Mn₂CuPO₄ (P2₁/c), Pt-for-Cu substitution (PtCu) / an ML model of the study of a defect (r²SCAN, against HSE06's band edges) (remark: further charges may be stable) / energy of formation of the defect with the Fermi energy at the gap centre, in the growth limit that favours it 2.12 eV
Sr₂Bi₃PtRh (C2/m) / ML-PBEsol + SOC / electrical resistivity at 300 K 75 uOhm cm